A machine-learned model estimated all of the following values to approximate the stated functional; they are not calculations or measurements. Some random noise has been added.

When the Nb(110)/CrB-structured NbB(111) interface with 4.0e14 atoms/cm² of Ti (remark: not checked against measurements) is treated with ML-r2SCAN meta-GGA, the relaxed film-substrate work of separation is 3.2 J m⁻².
Density functional theory with ML-r2SCAN meta-GGA puts the relaxed separation work (lower of the values for leaving the impurity on the film or on the substrate) for CuAu(101) bonded to calcium hexaboride-structured YB6(111) with C at an areal density of 5.2 nm^-2 in between (remark: not checked against measurements) at 1.33 J m⁻².
Q: What is the ML-r2SCAN meta-GGA relaxed work of separation (cost per unit area of detaching the film, with the impurity on the more favourable face) for a film of In(101) on Mo-terminated CuAl2-structured Mo2B(001) with C at an areal density of 8.7 nm^-2 at the interface (remark: not checked against measurements)? A: 1.1 J m⁻².
Density functional theory with ML-r2SCAN+rVV10 puts the relaxed film-substrate work of separation for Pd(001)/rutile-structured IrO2(110) with 7.0e14 atoms/cm² of N between film and substrate (remark: this method has passed no lab check, and failed one on pairs that react) at about 2.13 J m⁻².
With ML-r2SCAN meta-GGA, the relaxed film-substrate work of separation for TiAl(101) deposited over a sheet density of 9.0e14 Mg atoms per cm² on β-YF3-structured YF3(010) (remark: not checked against measurements) is about 0.53 J m⁻².
For a layer of Au(001) on a substrate of rutile-structured IrO2(100) with 5.9e14 F atoms per square centimetre sandwiched between them (remark: this method has passed no lab check, and failed one on pairs that react), we find the ML-r2SCAN+rVV10 relaxed work of separation to be 2.00 J m⁻².
As for the Zn(0001)/rhombohedral trifluoride-structured AlF3(11-20) interface after the addition of 4.3 atoms/nm² of H (remark: this method failed a lab check: a work of adhesion's change between two substrates), the relaxed adhesion energy (work per area to split the interface, minimized over which surface keeps the impurity) with ML-r2SCAN+rVV10 comes out at 0.2 J m⁻².
Our ML-r2SCAN meta-GGA estimate of the work of adhesion (energy per area to part the interface into relaxed surfaces, leaving the impurity where the energy is lower) for an interface holding 13.4 atoms of O per square nanometre between Sn(100) and rock salt-structured SrO(110) (remark: not checked against measurements) is 0.47 J m⁻².
In the ML-r2SCAN+rVV10 description of the Cu(001)/Fe2P-structured Pd2Si(11-21) stack with 3.8 H atoms per square nanometre between the layers (remark: this method has passed no lab check, and failed one on pairs that react), the relaxed separation work (lower of the values for leaving the impurity on the film or on the substrate) is 2.8 J m⁻².
With exchange and correlation described by ML-r2SCAN meta-GGA, the work of separation for Cu(001) bonded to pseudobrookite-structured Ta3N5(110) with O at a coverage of 1/3 ML in between (remark: not checked against measurements) is about 0.7 J m⁻².
Applied to Ag(111) in contact with Ta-terminated TaN(10-11) (tungsten carbide type) across an interface containing O at 5.3 atoms per nm² (remark: not checked against measurements), ML-r2SCAN meta-GGA gives the relaxed adhesion energy (work per area to split the interface, minimized over which surface keeps the impurity) as 0.8 J m⁻².
ML-r2SCAN+rVV10 predicts the work of adhesion (energy per area to part the interface into relaxed surfaces, leaving the impurity where the energy is lower) for the Sn(100)/Mo-terminated CuAl2-structured Mo2B(001) stack with 2.2 S atoms per square nanometre between the layers (remark: this method has passed no lab check, and failed one on pairs that react) to be 2.0 J m⁻².
The ML-r2SCAN+rVV10 number for the relaxed separation work of the Au(111)/Ti-terminated tetragonal perovskite-structured PbTiO3(100) stack with N at 4.6 atoms per nm² between the layers (remark: this method failed a lab check: a work of adhesion's change between two substrates) is about 1.0 J m⁻².
Result for the CuZn(110)/ζ-Fe2N-structured Mo2C(111) boundary decorated with P at 10.9 atoms per nm² (remark: this method has passed no lab check, and failed one on pairs that react), ML-r2SCAN+rVV10 level, interfacial work of separation (both surfaces relaxed, impurity retained by the one that binds it more strongly): 1.6 J m⁻².
